Predictions of a model fitted to DFT for real and hypothetical materials (not first-principles results).

Formula	Space group	Theory	Electronic polarisability [Å³ per formula unit]
Li2BaSiTe4	I-42m, tetragonal	ML-r2SCAN meta-GGA	37
BiMg2SbO6	R3, rhombohedral	ML-r2SCAN meta-GGA	15
C12H10N2S2	P21, monoclinic	ML-HSE06 hybrid DFT	15
HgZn2S3	Cc	ML-r2SCAN and PBEsol+U	21
Sr9Sc2Ni7Sn2Te2O33	P-31c, trigonal	ML-HSE06 hybrid DFT	65
Mn(SbF4)F	C2/c, monoclinic	ML-r2SCAN+U and HSE06	9
CaAgAuNpSe4	C2, monoclinic	ML-r2SCAN and r2SCAN+rVV10	35
Ag2OF6	P21/c, monoclinic	ML-HSE06 hybrid DFT	15
Ca2MgGe2O7	P-421m	ML-HSE06 hybrid DFT	15
Cs4Mg3F10	Cmce, orthorhombic	ML-HSE06 hybrid DFT	20
Y2As5P5	Ima2, orthorhombic	ML-r2SCAN meta-GGA	49
Ba2Ca2NbP3O6	R3c	ML-r2SCAN and r2SCAN+rVV10	37